Approximate values from a learned model for materials that may not exist

Within ML-HSE06 + spin-orbit coupling, the Al0.5Ga0.5As0.0625P0.9375/GaSb heterojunction on In0.25Al0.75Sb(001) (remark: this method failed a lab check) is found to have a conduction band offset (GaSb relative to Al0.5Ga0.5As0.0625P0.9375) of 0.51 eV.
Within ML-HSE06 + spin-orbit coupling, the Al0.75Ga0.25As0.75Sb0.25/AlP heterojunction on Ge(110) (remark: this method failed a lab check) is found to have a conduction band offset (AlP relative to Al0.75Ga0.25As0.75Sb0.25) of -0.24 eV.
the InxGa1−xSb (x = 0.8125)/GaAs1−xSbx (x = 0.6875) heterojunction on AlAs0.5Sb0.5(110) was studied in ML-HSE06 + spin-orbit coupling (remark: this method failed a lab check), where its conduction band offset (GaAs0.3125Sb0.6875 relative to In0.8125Ga0.1875Sb) equals 0.27 eV.
the Ge/Si1−xGex (x = 0.4375) heterojunction on Si(001) was studied in ML-HSE06 + spin-orbit coupling (remark: this method failed a lab check), where its conduction band offset (Si0.5625Ge0.4375 relative to Ge) equals -0.25 eV.
Within ML-HSE06 + spin-orbit coupling, the AlAs1−xSbx (x = 0.5)/In0.0625Al0.3125Ga0.625Sb heterojunction on In0.75Al0.25As(001) (remark: this method failed a lab check) is found to have a conduction band offset (In0.0625Al0.3125Ga0.625Sb relative to AlAs0.5Sb0.5) of 0.18 eV.
In0.875Ga0.125As0.4375Sb0.5625/AlAs0.5Sb0.5 on InAs(001) was studied in ML-HSE06 + spin-orbit coupling (remark: this method failed a lab check), where its conduction band offset (AlAs0.5Sb0.5 relative to In0.875Ga0.125As0.4375Sb0.5625) equals 0.72 eV.
Within ML-HSE06 + spin-orbit coupling, the In0.6875Al0.3125P0.8125Sb0.1875/In0.6875Ga0.3125As0.4375Sb0.5625 heterojunction on GaSb(001) (remark: this method failed a lab check) is found to have a conduction band offset (In0.6875Ga0.3125As0.4375Sb0.5625 relative to In0.6875Al0.3125P0.8125Sb0.1875) of -0.39 eV.
the Si/Si1−xGex (x = 0.0625) heterojunction on GaAs(110) was studied in ML-HSE06 + spin-orbit coupling (remark: this method failed a lab check), where its conduction band offset (Si0.9375Ge0.0625 relative to Si) equals 0.03 eV.
Within ML-HSE06 + spin-orbit coupling, the ZnSe/InxAl1−xAs (x = 0.625) heterojunction on InP(001) (remark: this method failed a lab check) is found to have a conduction band offset (In0.625Al0.375As relative to ZnSe) of -0.19 eV.
Within ML-HSE06 + spin-orbit coupling, the Si1−xGex (x = 0.1875)/Si1−xSnx (x = 0.125) heterojunction on Si(001) (remark: this method failed a lab check) is found to have a conduction band offset (Si0.875Sn0.125 relative to Si0.8125Ge0.1875) of -0.10 eV.
Within ML-HSE06 + spin-orbit coupling, the In0.4375Al0.5625As0.8125P0.1875/In0.25Al0.6875Ga0.0625As heterojunction on InP(001) (remark: this method failed a lab check) is found to have a conduction band offset (In0.25Al0.6875Ga0.0625As relative to In0.4375Al0.5625As0.8125P0.1875) of 0.10 eV.
Within ML-HSE06 + spin-orbit coupling, the In0.375Ga0.625As0.625P0.375/Hg0.0625Zn0.9375S0.5625Te0.4375 heterojunction on GaAs(001) (remark: this method failed a lab check) is found to have a conduction band offset (Hg0.0625Zn0.9375S0.5625Te0.4375 relative to In0.375Ga0.625As0.625P0.375) of 0.43 eV.